## amorphous Hf-In-Al-O (cation ratio Hf:In:Al = 62:31:7)
ML-DFT (r2SCAN) results
remark: a learned potential made the glass
static dielectric constant: 17.6

## amorphous Al79Ni21 oxynitride with 13% N
ML-DFT (r2SCAN) results
remark: a learned potential made the glass
static dielectric constant: 9.5

## amorphous Zn-Te-O (cation ratio Zn:Te = 74:26)
ML-DFT (r2SCAN) results
remark: a learned potential made the glass
static dielectric constant: 14.7

## amorphous Zn47Al30Ti23 oxide
ML-DFT (r2SCAN) results
remark: a learned potential made the glass
static dielectric constant: 14.4

## amorphous Si71Li21Mo5Zr3 oxide
ML-DFT (r2SCAN) results
remark: a learned potential made the glass
static dielectric constant: 5.31

## amorphous Nb-doped HfO$_{2}$ (13 cation % Nb)
ML-DFT (r2SCAN) results
remark: a learned potential made the glass
static dielectric constant: 19.9

## amorphous germanium-silicon-antimony-sulfur (35 at.% Ge, 7 at.% Si, 9 at.% Sb and 49 at.% S)
ML-DFT (r2SCAN) results
remark: a learned potential made the glass
static dielectric constant: 15.7

## amorphous Zr50Hf23La14Y13 oxide
ML-DFT (r2SCAN) results
remark: a learned potential made the glass
static dielectric constant: 22.5